BaCu3GaS4 in P3_221, trigonal by ML-DFT-r2SCAN -> static εr 12
Ca3PbTe8F40 in Cm, monoclinic by ML-PBE0 -> static εr 10
TlOsO3 in R-3, rhombohedral by ML-DFT-HSE06 -> static εr 17
Ag6Mo2O7BrF3 in P3m1, trigonal by ML-DFT-r2SCAN -> static εr 11
ErRb3O2(SeO3)2Cl in P1, triclinic by ML-r²SCAN and HSE06 -> static εr 7
Rb7Zr4AgSb8 in P1 by ML-r²SCAN+rVV10 -> static εr 13
InGaSe3S2 in Cc, monoclinic by ML-DFT-r2SCAN -> static εr 11
Au2InGaSe2S2 in C2, monoclinic by ML-DFT-r2SCAN -> static εr 10
BaLaAlO4 in I2_12_12_1, orthorhombic by ML-DFT-r2SCAN -> static εr 21
Ca4As2Te in I-42d by ML-r²SCAN and r²SCAN+rVV10 -> static εr 18
Li4Ni3Mn(PO4)4 in Pm, monoclinic by ML-r²SCAN+U, with HSE06's ε∞ -> static εr 8
tungsten difluoride dioxide in Cmcm, orthorhombic by ML-r²SCAN and r²SCAN+rVV10 -> static εr 10
Au3AsSe3 in R3c, rhombohedral by ML-DFT-r2SCAN -> static εr 11
MnTi4(AsO4)6 in R-3 by ML-r²SCAN+U and HSE06 -> static εr 14
Ba3Fe3NbGe2O14 in P321, trigonal by ML-r²SCAN+U and HSE06 -> static εr 15
LiYS2 in R-3m, rhombohedral by ML-DFT-r2SCAN -> static εr 19